In place of calculations or measurements, all entries below give a machine-learned model's estimate of what the named method would yield. Some random noise has been added.

For the F_Ge substitutional defect as a nearest neighbour of Ba on the Ge sublattice in germanium, the ML-HSE06 binding energy (cost of moving the two defects far apart, all species neutral) is 3.4 eV.
Q: What is the ML-HSE06 binding energy (energy released when two neutral defects form a neutral pair) for a defect pair in 3C-SiC with a single As atom replacing C next to the Bi_Si substitutional defect? A: about 0.12 eV.
ML-HSE06 | the nearest-neighbour pair of the Zr_i defect and a single vanadium interstitial in hafnon, HfSiO4 (remark: all defects neutral) | defect-defect binding energy | 0.9 eV
In this work, the segregation energy (dopant energy at the best interface site minus that inside the semiconductor) for ScSi (CrB type) on Ge(001) with Mg on a host lattice site at the interface (remark: an idealized interface) at the ML-r2SCAN level is -2.5 eV.
The relaxed work of separation for the W(110)/orthorhombic perovskite-type CaZrO3(001) junction incorporating O impurities at 8.7e14 cm⁻² (remark: this method failed a lab check: a work of adhesion's change between two substrates), according to ML-r2SCAN+rVV10, is 1.97 J/m².
Within the ML-r2SCAN approximation, the interfacial dopant segregation energy for the Fe_i defect at an interface site in the Mg (hcp)/Si(110) stack (remark: an idealized interface) takes the value about -1.6 eV.
Evaluating the work of separation after relaxation for Rh(001) bonded to corundum-type Al2O3(0001) with H at 2.0 atoms per nm² in between (remark: this method failed a lab check: a work of adhesion's change between two substrates) with ML-r2SCAN+rVV10 gives 1.48 J/m2.
What does ML-r2SCAN+rVV10 give for the relaxed work of adhesion of the interface between Sr(111) and TaN-ended Ta2N(-12-11) (ε-Fe2N structure) containing B at 4.9 atoms per nm² (remark: this method has passed no lab check, and failed one on pairs that react)? 2.5 J/m2.
This section concerns an empty O lattice site in In2O3 (Ia-3) after capturing interstitial Na (remark: all defects neutral), whose pair binding energy in ML-HSE06 is -0.3 eV.
Going by ML-r2SCAN, the minimum segregation energy (interface minus semiconductor interior, at the most favourable site) for a single C interstitial at the interface of Ta3Sn (relaxed from COD 4123983) on Si(111) (remark: an idealized interface) should be -2.3 eV.
